# Predictions of a model fitted to DFT for known or invented materials (not simulated directly)

Rb4Re2O9 (C2, no. 5), T = 300 K | ML-DFT (r2SCAN) | phonon thermal conductivity of the isotopically pure crystal 0.50 W m⁻¹ K⁻¹
Na16Ti2Be3Zn3P12 (P-1, no. 2) | ML-DFT (r2SCAN) | direction-averaged phonon thermal conductivity of the isotopically pure crystal at 300 K from the Boltzmann transport equation with r2SCAN 1.22 W m⁻¹ K⁻¹